Estimates, from a fitted model

Table. ML-estimated band gap [eV].
Ba2LaInSe5: 2.31
Mg0.2Si0.8: 0.68
P-3m1 CdPt2O3: 0.88
BaZnBi2O5: 2.67
SrMnN3: 0.94
Ba3SnSb0.8In1.2Se8: 1.77
ClInSe: 2.71
Si3Bi2.95Y0.05O10.5: 4.03